Datasheet — Si₂Zn₃S₆
ML-estimated coefficient of thermal conductivity ........ 8.6 W/(m K)
Datasheet — Sb₂Pd₃S₉
ML-estimated coefficient of thermal conductivity ........ 3.11 W/(m K)
Datasheet — Ce₂As₇Rh₁₂
ML-estimated coefficient of thermal conductivity ........ 3.53 W/(m K)
Datasheet — Cu₃NbS₃.₆₉Se₀.₃₁
ML-estimated coefficient of thermal conductivity ........ 2.92 W/(m K)
Datasheet — Ga₆SnO₁₁
ML-estimated coefficient of thermal conductivity ........ 5.8 W/(m K)
Datasheet — Zn₀.₉₅Be₀.₀₅Se
ML-estimated coefficient of thermal conductivity ........ 7.0 W/(m K)
Datasheet — Na₃HoSb₂
ML-estimated coefficient of thermal conductivity ........ 1.65 W/(m K)
Datasheet — CsRb₅Te₃
ML-estimated coefficient of thermal conductivity ........ 0.93 W/(m K)